Estimated by a model fitted to DFT

ZB GaAs, substitutional Li on the Ga sublattice paired with a Fe atom at an interstitial site by ML-predicted HSE06 => binding energy for E_F pinned at the valence band's top 0.94 eV